Compound & Symmetry & Theory & Bulk modulus [GPa] \\
\hline
GaRe₂Ni₄Pd₅Rh₂ & Cmmm & ML-DFT (r2SCAN) & 226 \\
barium phosphide Ba₂P & R-3m & ML-DFT (r2SCAN) & 13.2 \\